Learned estimates of DFT results for real and hypothetical materials (not simulated directly).

Calculations on Ca2MgO6Te(010) surface in P21/c with ML-r2SCAN+rVV10 yield an ionization potential of 6.50 eV.

With ML-r²SCAN, we obtain for the (0001) surface of CeAg3S3 in R-3 an ionization potential of 4.39 eV.

With ML-r2SCAN+rVV10, we obtain for AsSe3Te(101) surface in P-1 an ionization potential of 5.28 eV.

With ML-r²SCAN, we obtain for the (011) surface of Yb3Ge2Bi6Br3O16 in P-1 an ionization potential of 6.10 eV.

Calculations on Hg3Na2S4(001) surface in Pbca with ML-r²SCAN yield an ionization potential of 5.19 eV.

Calculations on AsHfRbS(01-15) surface in R3m with ML-r²SCAN yield an ionization potential of 3.63 eV.

Calculations on O6TeY2(100) surface in P212121 with ML-r²SCAN yield an ionization potential of 5.80 eV.

With ML-r2SCAN+U+rVV10, we obtain for the (0001) surface of Rb2PuF6 in P-3m1 an ionization potential of 5.98 eV.

Calculations on BiFMoO4(10-1) surface in P21/c with ML-r²SCAN yield an ionization potential of 7.70 eV.

Calculations on AsCaO6V(001) surface in C2/m with ML-r²SCAN yield an ionization potential of 5.60 eV.

Calculations on the (011) surface of LaWO4 in P21/c with ML-r²SCAN yield an ionization potential of 4.13 eV.

With ML-r2SCAN+rVV10, we obtain for the (111) surface of germanium(II) fluoride (GeF2) in Fm-3m an ionization potential of 6.82 eV.

With ML-r2SCAN+U+rVV10, we obtain for the (11-2) surface of strontium selenate (SrSeO4) in C2/c an ionization potential of 7.73 eV.

Calculations on Fe2MoO6(100) surface in I41md with ML-r2SCAN+U yield an ionization potential of 7.37 eV.

With ML-r2SCAN+rVV10, we obtain for Li4STe(001) surface in P4/mmm an ionization potential of 4.55 eV.

With ML-r²SCAN, we obtain for the (103) surface of tristrontium aluminate (Sr3Al2O6) in I4/mmm an ionization potential of 3.92 eV.